Ca3VN3 in #63, carbon substitutional on nitrogen | ML-r2SCAN with HSE06 band edges (remark: further charges may be stable) | (+1/0) thermodynamic transition level above the valence band edge: 0.2 eV
ordered In0.25Ga0.75Sb in #215, tin substitutional on indium | ML-r2SCAN+rVV10 with HSE06 band edges (remark: further charges may be stable) | (+1/0) thermodynamic transition level above the valence band edge: 0.6 eV
ZnSiAsP in #24, carbon substitutional on arsenic | ML-HSE06 (remark: further charges may be stable) | (+1/0) thermodynamic transition level above the valence band edge: 0.0 eV
KCd2Zn2As2P in #166, interstitial phosphorus | ML-r2SCAN with HSE06 band edges (remark: further charges may be stable) | (+1/0) thermodynamic transition level above the valence band edge: 0.3 eV
YCuS2 in #62, platinum substitutional on copper | ML-DD-RSH-CAM (remark: further charges may be stable) | (+1/0) thermodynamic transition level above the valence band edge: 1.6 eV
zinc(II) selenide (ZnSe) in #216, iron substitutional on zinc | ML-r2SCAN with HSE06 band edges (remark: further charges may be stable) | (+1/0) thermodynamic transition level above the valence band edge: 0.7 eV
Ba2SeS in R-3m, Br on Se's site | ML-DD-RSH-CAM (remark: further charges may be stable) | (+1/0) thermodynamic transition level above the valence band edge: 3.5 eV
Rb23CuSi28H6Au8 in P1, Pt on Si's site | ML-DD-RSH-CAM (remark: further charges may be stable) | (+1/0) thermodynamic transition level above the valence band edge: 0.7 eV
CaMo3S4 in #2, fluorine substitutional on sulfur | ML-r2SCAN+rVV10 with HSE06 band edges (remark: further charges may be stable) | (+1/0) thermodynamic transition level above the valence band edge: 1.3 eV
Sr3AlN3 in #14, holmium substitutional on strontium | ML-HSE06 (remark: further charges may be stable; 4f levels left out) | (+1/0) thermodynamic transition level above the valence band edge: 2.8 eV
Mg3BeTe4 in P-4m2, Te on Be's site | ML-HSE06 (remark: further charges may be stable) | (+1/0) thermodynamic transition level above the valence band edge: 0.7 eV
SiS2 in P21/c, As on Si's site | ML-HSE06 (remark: further charges may be stable) | (+1/0) thermodynamic transition level above the valence band edge: 1.8 eV
Ga2GeSe in #122, boron substitutional on gallium | ML-r2SCAN with HSE06 band edges (remark: further charges may be stable) | (+1/0) thermodynamic transition level above the valence band edge: 0.1 eV
Th2Se5 in #60, bromine substitutional on selenium | ML-r2SCAN with HSE06 band edges (remark: further charges may be stable) | (+1/0) thermodynamic transition level above the valence band edge: 1.4 eV
indium(II) selenide (InSe) in #160, fluorine substitutional on selenium | ML-r2SCAN+rVV10 with HSE06 band edges (remark: further charges may be stable) | (+1/0) thermodynamic transition level above the valence band edge: 0.9 eV
In2O3 in Fdd2, Y on In's site | ML-HSE06 (remark: further charges may be stable) | (+1/0) thermodynamic transition level above the valence band edge: 0.3 eV